ML-DFT-r2SCAN predicts that a HfSi2 contact to O-terminated diamond(001) has an interfacial energy of -4.25 J/m².